Estimates for ideal, clean interfaces

compound & functional & remark & work of separation [J/m²] \\
\hline
YSb(100) on TbN(100) & ML-estimated r2SCAN+rVV10 & this method failed a lab check: work of separation & 0.9 \\
Sc$_5$Ge$_3$(0001) on Sn(101) & ML-estimated r2SCAN+rVV10 & - & 2.2 \\
MgAg(110) on PbO(100) & ML-estimated r2SCAN+rVV10 & this method failed a lab check: work of separation & 0.5 \\
PdGa(111) on HfGeO$_4$(112) & ML-estimated r2SCAN+rVV10 & this method failed a lab check: work of separation & 1.6 \\
P4/mmm CuAu(101) on Fm-3m NiO(100) & ML-estimated r2SCAN+rVV10 & this method failed a lab check: work of separation & 1.3 \\
ScAlO$_3$(001) on InGaAs$_2$(100) [zincblende (110)] & ML-estimated r2SCAN+rVV10 & - & 0.9 \\
Pnma BaCu2S2(100) on R-3m KHoS2(0001) & ML-estimated r2SCAN+rVV10 & - & 0.6 \\
ZrSe$_3$(001) on NiBr$_2$(0001) & ML-estimated r2SCAN+rVV10 & - & 0.2 \\
TaNi$_3$(001) on Sr$_4$P$_2$O(101) & ML-estimated r2SCAN+rVV10 & this method failed a lab check: work of separation & 2 \\
NdPt$_2$(110) on AgTcO$_4$(001) & ML-estimated r2SCAN+rVV10 & this method failed a lab check: work of separation & 2.4 \\
YCu$_5$(0001) on MgO$_2$H$_2$(0001) & ML-estimated r2SCAN+rVV10 & this method failed a lab check: work of separation & 0.9 \\
Cmce CoGe2(111) on P4/mmm PdHg(111) & ML-estimated r2SCAN+rVV10 & - & 2.2 \\